These notes report only estimates from a machine-learned model of what the named methods would give, not calculations or measurements. Some random noise has been added.

Using ML-predicted r2SCAN+rVV10, we find that the work of separation for In(101) bonded to zircon-type ScPO4(100) with 10.5 Cl atoms per square nanometre in between (remark: this method failed a lab check: a work of adhesion's change between two substrates) is about 0.42 J/m².
The ML-predicted r2SCAN result for the film-substrate work of separation (including relaxation, with the impurity remaining on the surface where it is more stable) of an interface holding Cl at 6.3 atoms per nm² between Co(0001) and In2O3(01-12) (corundum structure) (remark: not checked against measurements) is 0.1 J/m².
The relaxed film-substrate work of separation that ML-predicted r2SCAN assigns to Ir(001) on ruthenium diboride-type RuB2(110) with 10.2 atoms/nm² of Cl trapped beneath the film (remark: not checked against measurements) is about 0.6 J/m².
For Te occupying one P site immediately neighbouring Si occupying one P site in zinc-blende GaP, the neutral-state binding energy expected from ML-predicted HSE06 is about 1.8 eV.
Q: What is the ML-predicted r2SCAN interfacial segregation energy for a single Pd interstitial at the interface of Ti2Ga3 (relaxed from COD 1522704) on Si(111) (remark: an idealized interface)? A: -2.24 eV.
Turning to the nearest-neighbour configuration of one W atom in an interstitial position and one H atom in place of a host O atom in polar orthorhombic HfO2, the ML-predicted HSE06 pair dissociation energy (energy needed to split the neutral pair into isolated neutral defects) amounts to about 3.0 eV.
Result for one Ta atom adsorbed on the sheet and a vacancy on the Se sublattice in adjacent positions in the monolayer MoSe2 lattice, ML-predicted HSE06 level, neutral-state binding energy: about 2.7 eV.
The ML-predicted r2SCAN functional places the segregation energy (dopant energy at the best interface site minus that inside the semiconductor) for a single Ga atom replacing Si at the plane of contact between YPt2 and Si(110) (remark: an idealized interface) at -1.1 eV.
Q: What is the ML-predicted HSE06 attachment energy (one extra neutral interstitial joining a neutral cluster, positive if bound) for a vacant site bordered by two N in substitutional positions in Ge (Fd-3m) after capturing interstitial Hf? A: 5.2 eV.
The ML-predicted HSE06 pair binding energy for Cu2O in which a vacant O site has captured the F interstitial (remark: all defects neutral) is 1.7 eV.
Evaluating the interface segregation energy for an interstitial Ti atom at the interface that Si(001) forms with Pt2Ge (Fe2P type) (remark: an idealized interface) with ML-predicted r2SCAN gives -2.9 eV.
Next is a single W interstitial at the interface that Si(001) forms with LaZn (remark: an idealized interface), where ML-predicted r2SCAN puts the segregation energy at -2.4 eV.
Property: association energy (energy released on pairing, with all species neutral); system: substitutional Ru on the Si site as a nearest neighbour of a substitutional Mo atom in silicon; ML-predicted HSE06 value: 1.5 eV.
Checked the ML-predicted HSE06 pair dissociation energy (energy needed to split the neutral pair into isolated neutral defects) for Ni on the Si sublattice with the Al interstitial as its nearest neighbour in SiGe and got 2.5 eV.
ML-predicted r2SCAN+rVV10 | TiN(001) on HfO2(101) (tetragonal zirconia structure) with N at a dose of 6.7e14 cm^-2 trapped beneath the film (remark: this method failed a lab check: a work of adhesion's change between two substrates) | work of separation (relaxed separated slabs minus the joined interface, per unit area, with the impurity on its preferred side) | 1.4 J/m2
The ML-predicted HSE06 functional places the defect-defect binding energy for a pair of adjacent defects in GeO2 (P3121) comprising an interstitial Al atom and Cl occupying one O site (remark: all defects neutral) at 0.4 eV.
Checked the ML-predicted HSE06 defect-defect binding energy for the Cu interstitial and the La_Sn substitutional defect side by side in litharge-type SnO (remark: all defects neutral) and got 0.56 eV.
The ML-predicted HSE06 value of the interstitial trapping energy (energy before capture minus energy after, neutral charge states throughout) for the defect in Si made by adding an interstitial Cl atom to a single Mg3V defect is 4.6 eV.
